Estimates, from a fitted model

ML-estimated bulk modulus [GPa]:
Ba3GaN3 51
La2CuFeO6 147
orthorhombic FeBrO [Pmmn, orthorhombic] 33.4
Fe2.925Ca0.081Mg0.0173Sr0.0518Al1.9Si3O12 178
KNdO2 76
Ir3Sn 276
SiSb2 53
ErP0.2Sb0.8 71